Estimates only: a machine-learned model predicted what each named method would give, and no value below is a calculation or measurement. Some random noise has been added.

Turning to a B-for-Al substitution adjacent to a C-for-O substitution in theta-Al2O3, the estimated HSE06 pair binding energy (neutral pair from neutral constituents, energy cost of separating the pair) amounts to 0.37 eV.
Estimated HSE06 | a Hf-for-Al substitution neighboring a Mo-for-Al substitution (Hf_Al–Mo_Al) in corundum (alumina) | pairing energy (neutral pair from neutral constituents, energy cost of separating the pair) | about 1.3 eV
The estimated HSE06 result for the association energy for neutral defects (positive if bound) of the Pt–Hf complex (Pt_i–Hf_i) in zinc-blende Si0.5Ge0.5 (ordered mixed crystal) is about 1.21 eV.
Result for an extra Ta atom between lattice sites at the interface of Si (001) with an overlayer of amorphous Al0.6Nd0.4O1.5 (remark: an idealized interface; a learned potential made the glass), estimated r2SCAN level, segregation energy (final minus initial energy as the dopant leaves the semiconductor interior for the best interface site): 0.41 eV.
Estimated r2SCAN bulk-to-interface transfer energy (dopant energy at the best interface site minus that in the semiconductor) for a single Zr interstitial at the interface between Ti and SiGe (001) (remark: an idealized interface): -3.4 eV.
Here the binding energy of the complex (energy released on pairing) for neutral defects for the C-Zr pair (C(O)–Zr(Sn)) in α-SnO (P4/nmm) is given by estimated HSE06 as about 1.0 eV.
What does estimated HSE06 give for the pair binding energy (positive = bound) for neutral pair from neutral constituents of Au on Si's site next to Bi on C's site in 4H-SiC (P63mc)? about 3.5 eV.
